| formula | space group | system | functional | remark | result |
|---|---|---|---|---|---|
| monoclinic C₁₆H₁₆CdO₁₀S | C2 | - | ML-r2SCAN+rVV10 | - | effective hole mass 8.8 mₑ |
| LiInBr3 | P21/m | - | ML-r2SCAN and r2SCAN+rVV10 | - | static dielectric constant ε0 9.4 |
| monoclinic Cu₂ZnSiTeS₃ | Cm | P substituting for Si | ML-hybrid DFT (HSE06) | further charges may be stable | (0/1+) CTL above the VBM 0.98 eV |
| triclinic P₁₄H₁₀F₃NO | P-1 | - | ML-hybrid DFT (HSE06) | - | predicted Eg 3.24 eV |
| orthorhombic MgSe₂O₅ | Pbcn | H at an interstitial site, defect formation energy minimized over growth conditions | ML-r2SCAN with HSE06 band edges | further charges may be stable | energy of defect formation with the Fermi level at the gap centre 1.30 eV |
| Sr4Li5Al5Pd6O20 | P-3 | - | ML-DFT (r2SCAN) | - | effective hole mass 6.2 mₑ |
| Ru (0001)–SrMoO₄ (112) (scheelite type) interface | - | - | ML-r2SCAN+rVV10 with HSE06 band edges | - | Schottky barrier Φn 1.07 eV |
| tetragonal magnesium molybdenum oxide (MgMo₂O₅) | I-4 | - | ML-DFT (r2SCAN) | - | effective hole mass 4.7 mₑ |
| tetragonal SrCuTeF | P4/nmm | F self-interstitial | ML-r2SCAN with HSE06 band edges | further charges may be stable | (1-/0) CTL above the VBM 0.27 eV |
| trigonal cesium radium tin selenide (Cs₂RaSn₂Se₅) | P3₂ | - | ML-r2SCAN+rVV10 | - | me* 0.71 mₑ |
| orthorhombic sodium vanadium oxide (Na₃VO₄) | Imma | vanadium-on-Na antisite defect | ML-DD-RSH-CAM | further charges may be stable | (1-/0) CTL above the VBM 6.48 eV |
| monoclinic Na₃Al₇Cd₇Te₇As₈ | C2/m | - | ML-DFT (r2SCAN) | - | effective hole mass 0.62 mₑ |
| Se in Mo at 550 K | - | - | ML-DFT (r2SCAN) | - | Gibbs free energy of grain boundary segregation -1.49 eV |
| monoclinic C₁₇H₁₁IN₆ | Cc | 300 K | ML-r2SCAN+rVV10 | - | κ_lat without phonon-isotope scattering 1.19 W m-1 K-1 |
| podlesnoite (BaCa₂(CO₃)₂F₂) | - | S substituting for F | ML-hybrid DFT (HSE06) | further charges may be stable | (1-/0) CTL above the VBM 3.05 eV |
| Ag2Sc | Cm | - | ML-DFT (r2SCAN) | - | Drude plasma energy ħΩ_p 3.98 eV |